Estimated by a model fitted to DFT

formula; space group; case; method; remark; result
monoclinic zirconia; No. 14; Ba replacing Zr neighboring Mn replacing Zr; ML-DFT-HSE06; shallow levels aren't counted; transition level below conduction band (-1/-2) 3.31 eV
2H-molybdenum disulfide; No. 194; B replacing Mo neighboring a vacancy on the S sublattice; ML-estimated DFT-HSE06; -; binding energy (positive if they attract) (B_Mo(-1) + v_S(0) → B_Mo–v_S(-1)) 1.03 eV